Machine-learning estimates, not calculations

hexagonal germanium oxide, O-site S complexed with Ge-site W (SO–WGe) by ML-estimated HSE06 => complex binding energy (Fermi level at the host's own trapped hole's level, energy released on pairing) -2.5 eV
θ-aluminium oxide [C2/m], Al-site C complexed with interstitial Li (C_Al–Li_i) by ML-estimated HSE06 => complex binding energy (neutral defects, energy released on pairing) 3.51 eV
quartz (silicon(IV) oxide) [P3221], O-site S complexed with interstitial Be (S_O–Be_i) by estimated HSE06 => complex binding energy (S_O^0 + Be_i^0 -> (S_O–Be_i)^0, energy released on pairing) 0.35 eV
beta-trisilicon tetranitride, Si-site Ag complexed with a vacant N site (AgSi–VN) by ML-predicted HSE06 => complex binding energy (Ag_Si^3- + Va_N^- -> (Ag_Si–Va_N)^4-, energy released on pairing) 0.48 eV
cubic boron monoarsenide, B-site Mg complexed with B-site Zr (MgB–ZrB) by surrogate HSE06 => complex binding energy (Mg_B^- + Zr_B^+ -> (Mg_B–Zr_B)^0, energy released on pairing) 0.4 eV
carbon [Fd-3m], substitutional Si complexed with substitutional Te (SiC–TeC) by ML-predicted HSE06 => complex binding energy (Si_C^0 + Te_C^2+ -> (Si_C–Te_C)^2+, energy released on pairing) -1.25 eV
diamond cubic elemental silicon [Fd-3m], substitutional B complexed with interstitial vanadium by ML-estimated HSE06 => complex binding energy (neutral defects, energy released on pairing) 1.54 eV
wurtzite gallium mononitride [P63mc], N-site F complexed with interstitial O (F_N–O_i) by ML-HSE06 => complex binding energy (Fermi level at the conduction band minimum, energy released on pairing) 3.28 eV
HfO2 [Pca21], interstitial Li next to interstitial Li by ML-predicted HSE06 => complex binding energy (Li_i^- + Li_i^+ -> (Li_i–Li_i)^0, energy released on pairing) 0.62 eV
4H-carborundum, Si-site As complexed with Si-site Sb (AsSi–SbSi) by ML-HSE06 => complex binding energy (Fermi level at the valence band maximum, energy released on pairing) -0.46 eV
wurtzite AlN [P63mc], As on N's site next to N on Al's site by ML-estimated HSE06 => complex binding energy (As_N^2+ + N_Al^2+ -> (As_N–N_Al)^4+, energy released on pairing) 1.34 eV
cubic gallium monophosphide, Ga-site Sr complexed with interstitial F (Sr_Ga–F_i) by surrogate HSE06 => complex binding energy (Fermi level at the conduction band minimum, energy released on pairing) 0.22 eV
2H-tungsten(IV) sulfide, W-site Ta complexed with W-site Ti (TaW–TiW) by ML-HSE06 => complex binding energy (Fermi level at the conduction band minimum, energy released on pairing) -1.18 eV
monoclinic gallia, Ga-site Be complexed with Ga-site Y (BeGa–YGa) by surrogate HSE06 => complex binding energy (Be_Ga^0 + Y_Ga^0 -> (Be_Ga–Y_Ga)^0, energy released on pairing) 0.31 eV
zinc blende indium monophosphide [F-43m], In-site B complexed with In-site Sn (BIn–SnIn) by ML-HSE06 => complex binding energy (neutral defects, energy released on pairing) -0.03 eV
wurtzite zinc monoxide [P63mc], O-site S complexed with O-site Si (SO–SiO) by ML-HSE06 => complex binding energy (neutral defects, energy released on pairing) 0.32 eV
hafnium zirconate [Pc], O-site Si complexed with interstitial O (Si_O–O_i), ordered arrangement of the alloy atoms by ML-HSE06 => complex binding energy (neutral defects, energy released on pairing) 3.93 eV
bixbyite In2O3 [Ia-3], vacancy of O next to interstitial Fe by ML-HSE06 => complex binding energy (Va_O^+ + Fe_i^+ -> (Va_O–Fe_i)^2+, energy released on pairing) 0.5 eV
alpha-SnO [P4/nmm], Fe on Sn's site next to Y on Sn's site by ML-HSE06 => complex binding energy (Fe_Sn^+ + Y_Sn^+ -> (Fe_Sn–Y_Sn)^2+, energy released on pairing) -0.05 eV
Cu2O [Pn-3m], B on Cu's site next to I on O's site by ML-predicted HSE06 => complex binding energy (B_Cu^0 + I_O^- -> (B_Cu–I_O)^-, energy released on pairing) 1.04 eV
cubic yttrium(III) oxide, Y-site Sn complexed with interstitial F (Sn_Y–F_i) by surrogate HSE06 => complex binding energy (Sn_Y^- + F_i^- -> (Sn_Y–F_i)^2-, energy released on pairing) -0.06 eV
hexagonal La2O3 [P-3m1], C on La's site next to interstitial K by ML-estimated HSE06 => complex binding energy (C_La^5- + K_i^0 -> (C_La–K_i)^5-, energy released on pairing) 1.75 eV
cubic Sc2O3 [Ia-3], Zr on Sc's site next to interstitial C by estimated HSE06 => complex binding energy (Zr_Sc^+ + C_i^4+ -> (Zr_Sc–C_i)^5+, energy released on pairing) -1.01 eV
h-BN [P63/mmc], Ga on B's site next to Ga on N's site by ML-estimated HSE06 => complex binding energy (Ga_B^0 + Ga_N^0 -> (Ga_B–Ga_N)^0, energy released on pairing) 1.33 eV